crystal, space group, functional, result
BaY2Si2O7F2, P1, ML-r2SCAN, mh* 6.8 m0
Rb2Fr3H5, P4/mmm, ML-r2SCAN+rVV10, mh* 0.64 m0
In2Ag5Bi3Pt5S9O6, P21/m, "ML-HSE06 with spin-orbit coupling where it matters, averaged at 300 K, over all directions", direction-averaged hole mass from HSE06 0.81 m0
NaLiHfBr6, P-31c, ML-r2SCAN+rVV10, mh* 2.88 m0
AgCd3GaS5, P1, ML-r2SCAN+rVV10, mh* 1.31 m0
NaBaSb, P-62m, ML-r2SCAN+rVV10, mh* 0.43 m0
Ho2TeSe2, Fddd, ML-r2SCAN+rVV10, mh* 0.53 m0
GaFe5TeO12, P-421c, ML-r2SCAN, mh* 3.02 m0
BeCdTeSe, P-1, ML-r2SCAN, mh* 0.57 m0
CsCO2N5, P21/c, ML-r2SCAN, mh* 25.6 m0
Tm3GaO6, I-42m, ML-r2SCAN, mh* 2.18 m0
Ba3Sr3Ta4Sb4O26, Pna21, ML-r2SCAN+rVV10, mh* 5.5 m0
Sr2CaIn2As4, C2/m, ML-r2SCAN+rVV10, mh* 0.49 m0
AgEu2Br5, C2/c, ML-r2SCAN+rVV10, mh* 21.6 m0
BaCd2F6, P-31m, ML-r2SCAN+U, mh* 7.1 m0
ZnSeF6, P21/c, ML-r2SCAN+rVV10, mh* 2.24 m0